Estimates for ideal, clean interfaces

## Pnma NiGe(001) on P42/mnm TiO2(101)
surrogate r2SCAN+rVV10 results
remark: this method failed a lab check: work of separation
W_sep: 0.9 J/m^2

## Cu6Sn5(110) with a Mo(110) overlayer
surrogate r2SCAN+rVV10 results
W_sep: 3.3 J/m^2

## Pm-3n W(111) on Pm-3m LuMg(100)
surrogate r2SCAN+rVV10 results
W_sep: 4.2 J/m^2

## ZrTe3(001) with a FeB(210) overlayer
surrogate r2SCAN+rVV10 results
W_sep: 0.9 J/m^2

## BAs(110) with a ZrRu(100) overlayer
surrogate r2SCAN+rVV10 results
remark: this method failed a lab check: work of separation
W_sep: 3.6 J/m^2

## ZrB12(110) with a TiSi2(021) [Cmcm] overlayer
surrogate r2SCAN+rVV10 results
W_sep: 3 J/m^2

## Ti2O(0001) with a cubic TaN(100) overlayer
surrogate r2SCAN+rVV10 results
W_sep: 4.3 J/m^2

## YGa2(10-11) with a MoSi2(101) overlayer
surrogate r2SCAN+rVV10 results
W_sep: 2.4 J/m^2

## MoC(11-20) with a Re(10-11) overlayer
surrogate r2SCAN+rVV10 results
W_sep: 6.1 J/m^2

## Immm V3B4(001) on I-42d AgInS2(101)
surrogate r2SCAN+rVV10 results
remark: this method failed a lab check: work of separation
W_sep: 2.2 J/m^2

## AlInN2(010) [wurtzite (10-10)] with a ZnGeN2(100) overlayer
surrogate r2SCAN+rVV10 results
W_sep: 3.6 J/m^2

## Fm-3m Co2FeSi(111) on P4/nmm LaOF(101)
surrogate r2SCAN+rVV10 results
remark: this method failed a lab check: work of separation
W_sep: 1.4 J/m^2

## Pm-3m ScAl3(100) on Pa-3 PdSb2(100)
surrogate r2SCAN+rVV10 results
W_sep: 1.7 J/m^2

## P63/mmc Hf3Al3C5(0001) on Pbam Y4C5(010)
surrogate r2SCAN+rVV10 results
W_sep: 2.7 J/m^2

## Ba3Nb2O8(01-12) with a ScAs(100) overlayer
surrogate r2SCAN+rVV10 results
remark: this method failed a lab check: work of separation
W_sep: 1 J/m^2

## SrCl2(110) with a Cu(110) overlayer
surrogate r2SCAN+rVV10 results
remark: this method failed a lab check: work of separation
W_sep: 0.7 J/m^2

## film of Ir(111) on TaN-terminated Ta2N(10−11)
surrogate r2SCAN+rVV10 results
remark: this method has passed no lab check, and failed one on pairs that react
W_sep: 3.9 J/m^2

## P-3m1 Ge2As2Te5(0001) on P-3m1 HfSe2(0001)
surrogate r2SCAN+rVV10 results
W_sep: 0.2 J/m^2

## film of CuAu(101) on La2SiO5(−101)
surrogate r2SCAN+rVV10 results
remark: this method failed a lab check: a work of adhesion's change between two substrates
W_sep: 0.9 J/m^2

## MgSiAs2(101) with a BaSnO3(100) overlayer
surrogate r2SCAN+rVV10 results
W_sep: 1.6 J/m^2

## CaH2(001) with a ThN(100) overlayer
surrogate r2SCAN+rVV10 results
remark: this method failed a lab check: work of separation
W_sep: 1.1 J/m^2

## TiAl3(101) with a TaN(10-11) [P-6m2] overlayer
surrogate r2SCAN+rVV10 results
W_sep: 3.4 J/m^2

## Mg3Sb2(10-11) with a Co2Al9(001) overlayer
surrogate r2SCAN+rVV10 results
remark: this method failed a lab check: work of separation
W_sep: 1.2 J/m^2

## Ni3B(010) with a NbRu(110) overlayer
surrogate r2SCAN+rVV10 results
W_sep: 5.2 J/m^2

## P42/mnm IrO2(110) on Pnnm PtO2(010)
surrogate r2SCAN+rVV10 results
remark: this method failed a lab check: work of separation
W_sep: 1.3 J/m^2

## MgO(100) with an AuI(001) overlayer
surrogate r2SCAN+rVV10 results
W_sep: 0.3 J/m^2

## TiC(100) with a Hf3AlN(010) overlayer
surrogate r2SCAN+rVV10 results
W_sep: 3.7 J/m^2

## polar orthorhombic ZrO2(110) with a HoHg(110) overlayer
surrogate r2SCAN+rVV10 results
remark: this method failed a lab check: work of separation
W_sep: 2.6 J/m^2

## Ni3B(010) with a CoSn(0001) overlayer
surrogate r2SCAN+rVV10 results
W_sep: 4.5 J/m^2

## Pd2B(101) with a Ti3Al(20-21) overlayer
surrogate r2SCAN+rVV10 results
W_sep: 4.1 J/m^2

## Cmcm NbB(001) on R-3c Ti2O3(0001)
surrogate r2SCAN+rVV10 results
W_sep: 2.9 J/m^2

## P-3m1 PtSe2(0001) on P42/nmc ZrO2(101)
surrogate r2SCAN+rVV10 results
remark: this method failed a lab check: work of separation
W_sep: 0.6 J/m^2